## NaPd₄O₅ (Pmmm)
ML-r2SCAN results
density: 7.24 g/cm³

## K2Fe2Sb2O (C2/m)
ML-r2SCAN+rVV10 results
cohesive energy: 3.59 eV/atom

## Sr₂Pd₃AgAl₄ (P4̄m2)
ML-r2SCAN results
reflectance (650 nm): 74.7 %

## a-ZrO₂–HfO₂ (82 mol% ZrO₂, 18 mol% HfO₂)
ML-r2SCAN+rVV10 results
remark: a learned potential made the glass
mean bond length: 2.129 Å

## NaTaB₄ (P6/mmm)
ML-r2SCAN results
vibrational free energy (298 K): 71 meV/atom

## Ca₃RuSn (Cmcm)
ML-r2SCAN results
unscreened plasma energy of free electrons: 2.73 eV

## KNaY₂Zr₂S₈ (P222₁)
ML-r2SCAN and HSE06 results
size of hydrostatic d: 0.12 pC/N

## Ba₂₁Sr₃Te₈S₆O₄₂ (P1̄)
ML-r2SCAN+U results
formation energy with spin-orbit coupling: -2.46 eV/atom

## MgMn2Pd5 (I4/mmm)
ML-r2SCAN results
interband ε2 (3 eV): 12.6

## Ca₂Y₂MgTi₃O₁₂ (P2₁/c)
ML-r2SCAN with spin–orbit coupling results
conduction spin splitting coefficient α: 0.0000 eV Å

## Ca2Al2O5 (Ima2)
ML-GW (G0W0 from r2SCAN) results
predicted least direct gap: 6.53 eV

## Y₆In₅Ag (Cmmm)
ML-r2SCAN results
lowest plasma frequency: 2.78 eV

## La₄ZnTe₃ (Cmmm)
ML-r2SCAN+rVV10 results
interband ε2 (0.5 eV): 41.8

## FrAgPuS₃ (Cmcm)
ML-r2SCAN+rVV10 results
distance to the next conduction band of its spin: 0.01 eV

## Li2Pt5Si3 (Cmc21)
ML-r2SCAN results
cohesive energy: 5.32 eV/atom

## BaCr2O4 (Pmmn)
ML-r2SCAN+U results
widest phonon gap: 5 cm-1

## HfMnCo₂ (P4/mmm)
ML-r2SCAN results
reflectance (650 nm): 49.0 %

## Hf2Cr3Ni6Rh3 (P2)
ML-r2SCAN results
states at the Fermi level: 0.79 per eV per atom

## Ti₂MoNi (P4/mmm)
ML-r2SCAN results
reflectance (dip in reflectance): 53.5 %

## Sr₂Gd₂O₅ (P4mm)
ML-r2SCAN+rVV10 results
lead of parallel spins over the best other order: -4 meV per magnetic atom

## ZrTi4N6 (Cmcm)
ML-r2SCAN results
elastic constant (C33): 470 GPa

## ordered CaAl₀.₂Ga₀.₈ (P4/mmm)
ML-r2SCAN results
hydrostatic bulk modulus: 41 GPa

## a-(SiO₂)₀.₅₀₉(La₂O₃)₀.₁₈₃(HfO₂)₀.₃₀₈
ML-r2SCAN+rVV10 results
remark: a learned potential made the glass
mean coordination of the cations: 5.55

## beryllium sulfide (110) deposited on cadmium telluride (100)
ML-r2SCAN+rVV10 results
shortest distance across: 2.65 Å